Estimated by a model fitted to DFT

1. orthorhombic Pd3Te2(110) grown on tetragonal Ti4O5(100): ML-r2SCAN+rVV10 interfacial work of separation 2.42 J/m²
2. rhombohedral YOF(01-12) grown on SiO2(110) [I-42d]: ML-r2SCAN+rVV10 interfacial work of separation 2.09 J/m²
3. orthorhombic Pt2Ge3(100) grown on rhombohedral LiPb(11-20): ML-r2SCAN+rVV10 interfacial work of separation 1.74 J/m²
4. Ta(110) on Ta-ended TaB2(0001) (aluminium diboride structure): ML-r2SCAN+rVV10 (remark: this method has passed no lab check, and failed one on pairs that react) interfacial work of separation 5.76 J/m²
5. Fm-3m Ag(100) on R-3m Pt3Te4(0001): ML-r2SCAN+rVV10 interfacial work of separation 1.15 J/m²
6. hexagonal YSi2(10-10) grown on orthorhombic TiGe2(111): ML-r2SCAN+rVV10 interfacial work of separation 1.76 J/m²
7. orthorhombic AlGaN2(010) [wurtzite (10-10)] grown on orthorhombic RuGa2(001): ML-r2SCAN+rVV10 interfacial work of separation 2.01 J/m²
8. hexagonal MoP(0001) grown on orthorhombic Hf3AlN(001): ML-r2SCAN+rVV10 interfacial work of separation 4.7 J/m²